orthorhombic calcium sulfate (010) on top of monoclinic hafnium trisulfide (001) by ML-r2SCAN+rVV10 -> interfacial dipole energy 0.30 eV
orthorhombic Ba2ZnSb2(011) on top of cubic zirconia(111), coincidence cell 2 by ML-r2SCAN+rVV10 -> interfacial dipole energy -0.43 eV
cubic cadmium sulfide (110) on top of α-CaF2(110), coincidence cell 3 by ML-r2SCAN+rVV10 -> interfacial dipole energy 1.61 eV
NaCl-type potassium iodide (100) on top of cubic gallium arsenide (110) by ML-r2SCAN+rVV10 -> interfacial dipole energy -0.75 eV